# Predictions of a model fitted to DFT for real and hypothetical materials (not calculations)

ML-HSE06 predicts that amorphous Ge35Te30Se28Si7 (remark: a learned potential made the glass) has an estimated E_g (without band tails) of 1.60 eV.
ML-r2SCAN+D3 gives amorphous Te49As36Sb15 (remark: a learned potential made the glass) an estimated E_g (without band tails) of 0.99 eV.
ML-HSE06 predicts that amorphous Te73Ge19Si8 (remark: a learned potential made the glass) has an estimated E_g (without band tails) of 1.33 eV.
ML-HSE06 predicts that amorphous Ti56As40Y4 oxynitride with 20% N (remark: a learned potential made the glass) has an estimated bandgap with tail states of 3.09 eV.
ML-HSE06 gives amorphous Si92Sr8 oxide (remark: a learned potential made the glass) an estimated bandgap with tail states of 5.65 eV.
ML-r2SCAN+D3 predicts that amorphous Se59Sb29Si12 (remark: a learned potential made the glass) has an estimated E_g (without band tails) of 1.72 eV.
ML-r2SCAN+D3 predicts that amorphous S41Se40Ga19 (remark: a learned potential made the glass) has an estimated E_g (without band tails) of 1.34 eV.
ML-r2SCAN+D3 gives amorphous Se63S21As11Ge5 (remark: a learned potential made the glass) an estimated E_g (without band tails) of 1.78 eV.
ML-r2SCAN+D3 gives amorphous Si25Ge16S59 (remark: a learned potential made the glass) an estimated E_g (without band tails) of 2.41 eV.
ML-r2SCAN+D3 gives amorphous Se64Ge18Sb18 (remark: a learned potential made the glass) an estimated E_g (without band tails) of 1.73 eV.
ML-r2SCAN gives amorphous Ga0.93Sc0.07O1.5 (remark: a learned potential made the glass) an estimated bandgap with tail states of 3.21 eV.
ML-HSE06 predicts that amorphous Te46Ge28Se17Ga9 (remark: a learned potential made the glass) has an estimated E_g (without band tails) of 1.43 eV.
ML-HSE06 gives amorphous Si0.75Ti0.19Al0.06O1.09N0.59 (remark: a learned potential made the glass) an estimated bandgap with tail states of 3.05 eV.
ML-r2SCAN+D3 predicts that amorphous S53Sr47 (remark: a learned potential made the glass) has an estimated E_g (without band tails) of 2.68 eV.
ML-r2SCAN predicts that amorphous Ge53Y47 oxynitride with 18% N (remark: a learned potential made the glass) has an estimated bandgap with tail states of 3.26 eV.
ML-r2SCAN gives amorphous Si0.64Y0.22La0.14O1.26N0.38 (remark: a learned potential made the glass) an estimated bandgap with tail states of 3.59 eV.
ML-r2SCAN predicts that amorphous Si0.58La0.42O1.35N0.3 (remark: a learned potential made the glass) has an estimated bandgap with tail states of 3.57 eV.
ML-r2SCAN+D3 gives amorphous Si31Sb9S42Se18 (remark: a learned potential made the glass) an estimated E_g (without band tails) of 2.33 eV.
ML-r2SCAN+D3 gives amorphous Se58As25Sb9Ge8 (remark: a learned potential made the glass) an estimated E_g (without band tails) of 1.70 eV.
ML-HSE06 predicts that amorphous Se43As29Si16Ge12 (remark: a learned potential made the glass) has an estimated E_g (without band tails) of 2.13 eV.
ML-r2SCAN predicts that amorphous Al58Si34Cr8 oxide (remark: a learned potential made the glass) has an estimated bandgap with tail states of 3.29 eV.
ML-r2SCAN+D3 predicts that amorphous S43Al25Ge24As8 (remark: a learned potential made the glass) has an estimated E_g (without band tails) of 1.96 eV.
ML-HSE06 gives amorphous SiO2-MgO-Al2O3-TiO2 (35 mol% MgO, 13 mol% Al2O3 and 4.5 mol% TiO2, balance SiO2) (remark: a learned potential made the glass) an estimated bandgap with tail states of 4.87 eV.
ML-r2SCAN+D3 gives amorphous As28Si8Se43Te21 (remark: a learned potential made the glass) an estimated E_g (without band tails) of 1.49 eV.